# Estimates from a network trained on simulations for materials that may not exist (not first-principles results)

With ML-r2SCAN+rVV10, we obtain for tetragonal Cs$_6$CdGe$_2$I$_6$Br$_6$ in I4/mmm a conduction-band effective mass of 0.32 m0. With ML-r2SCAN+rVV10 with HSE06 band edges, we obtain for a trinickel phosphide (100) contact on cubic cadmium sulfide (100) (remark: this method failed a lab check) an n-type SBH of 0.55 eV. Calculations on Si and Zr on each other's sites in ZrSi in Pnma (charge: 0) with ML-r2SCAN yield a formation energy of a pair of neighbouring anti-site defects of 5.86 eV. Calculations on a (20$\bar{1}$)-oriented monoclinic CaMnGe$_2$Se$_3$O$_3$ surface in P2$_1$/c (from the bulk band edges) with ML-r2SCAN+U yield an ionisation energy of 5.74 eV. With ML-r2SCAN+rVV10, we obtain for a calcium fluoride (111)/HfGeTe$_4$(010) junction (remark: this method failed a lab check) a work of separation per unit area of 0.17 J/m^2. With ML-r2SCAN+rVV10, we obtain for hexagonal TiCd$_4$Hg$_3$ in P6$_3$/mmc an estimated electronic band gap of 0.00 eV. With an ML model of the study of adsorption in HSE06 (starting from r2SCAN's structures), we obtain for a (130)-oriented orthorhombic Mo$_2$IrB$_6$ surface in Cmcm an adsorption energy E$_{ads}$ of N at the HSE06 level of -0.90 eV. Calculations on triclinic LiHg$_3$GaS$_5$ in P1 with ML-r2SCAN+rVV10 yield an estimated electronic band gap of 1.07 eV. With ML-r2SCAN, we obtain for rhombohedral Ba$_6$Sr$_5$Ga$_3$Pd$_{31}$Pt in R$\bar{3}$m a bulk modulus K of 93 GPa. With ML-r2SCAN+rVV10, we obtain for a trigonal lanthanum oxide (01$\bar{1}$1)/aluminum carbide (0001) junction (remark: this method failed a lab check) a work of separation per unit area of 0.97 J/m^2. With ML-r2SCAN+U, we obtain for orthorhombic Bi$_{12}$NiO$_{20}$ in I222 a conduction-band effective mass of 11.2 m0. Calculations on a dilute Sn solute in Ru in P63/mmc with ML-r2SCAN yield a dissolution energy from the elemental solute of 0.83 eV. With ML-r2SCAN+rVV10 with HSE06 band edges, we obtain for a film of cesium peroxide (011) on CuPN$_2$(110) a valence-band edge of CsO above that of CuPN$_2$ of 0.89 eV. Calculations on tetragonal Ca$_2$BiBr in I4$_1$/amd with ML-r2SCAN yield a r2SCAN-calculated ε$_{inf}$ of 6.86. Calculations on the N-terminated diamond(111)–YIn$_3$ interface with ML-r2SCAN with HSE06 band edges (remark: this method failed a lab check) yield an n-type SBH of 0.78 eV. Calculations on orthorhombic HoYRu$_2$O$_4$ in Pmc2$_1$ with ML-r2SCAN yield a ΔH$_f$ of -2.49 eV atom⁻¹. With ML-r2SCAN+U, we obtain for cubic Lu$_3$TiO$_6$ in Ia$\bar{3}$ (remark: without LO-TO splitting) a maximum zone-center phonon frequency (no LO-TO splitting) of 629 1/cm. Calculations on the H-terminated diamond(111)–ScPd$_3$ interface with ML-r2SCAN yield an interfacial energy of 0.33 J/m^2. Calculations on RuSr on a-ZrO$_2$ with ML-r2SCAN (remark: a learned potential made the glass) yield a W$_{sep}$ (unrelaxed) of 2.55 J/m^2. With ML-r2SCAN, we obtain for a dilute Cu dopant in hexagonal Zn (zinc metal) in P6$_3$/mmc a dissolution energy from the elemental solute of 0.15 eV. Calculations on Fe on the Sn site (Fe$_\text{Sn}$) in orthorhombic Zn$_2$SnO$_4$ (dizinc stannate) in Imma (under the most favorable growth conditions for the defect) with ML-r2SCAN with HSE06 band edges (remark: further charges may be stable) yield a midgap formation energy of 0.96 eV. With ML-r2SCAN+rVV10 with HSE06 band edges, we obtain for thallium(0001) on β-YF3-type yttrium fluoride (001) an n-type SBH of 3.84 eV. With ML-r2SCAN, we obtain for triclinic NaLi$_3$Nb$_4$O$_{12}$ in P$\bar{1}$ (remark: without LO-TO splitting) a maximum zone-center phonon frequency (no LO-TO splitting) of 900 1/cm. With ML-r2SCAN, we obtain for orthorhombic Mg$_2$Ir$_2$Si in Immm (remark: without LO-TO splitting) a maximum zone-center phonon frequency (no LO-TO splitting) of 411 1/cm. Calculations on a Cs vacancy (V$_\text{Cs}$) in monoclinic Cs$_3$CdGaSeS$_3$ in P2$_1$ with ML-r2SCAN+rVV10 with HSE06 band edges (remark: further charges may be stable) yield an E(0/-) - E$_{VBM}$ of 0.81 eV. With ML-r2SCAN, we obtain for rhombohedral BaSr$_2$Np$_3$N$_8$ in R3m a bulk modulus K of 106 GPa. With ML-HSE06, we obtain for monoclinic Zn$_2$Ti$_2$O$_5$ in Pm an estimated electronic band gap of 0.44 eV. With ML-r2SCAN with hybrid band edges, we obtain for the a-Pr$_{0.7}$Al$_{0.3}$O$_{1.5}$/gallium nitride insulator-semiconductor interface (remark: a learned potential made the glass; this method failed a lab check; 4f levels left out) a conduction band offset (CBO, Pr$_{0.7}$Al$_{0.3}$O$_{1.5}$ minus GaN) of 1.78 eV. Calculations on SnP3 on SiGe(001) with ML-r2SCAN with HSE06 band edges (remark: this method failed a lab check) yield an n-type SBH of 0.45 eV. With ML-r2SCAN+rVV10, we obtain for a (101)-oriented monoclinic KAc$_3$SbAsTe$_2$ surface in P2/m a specific surface energy of 0.62 J/m^2. With ML-r2SCAN, we obtain for La2Nb6Te3Se4 in Cm a bulk resistivity at room temperature of 166 uOhm cm. Calculations on SrTa2CuBe2 in Cmmm with ML-r2SCAN yield a bulk resistivity at room temperature of 36.0 uOhm cm.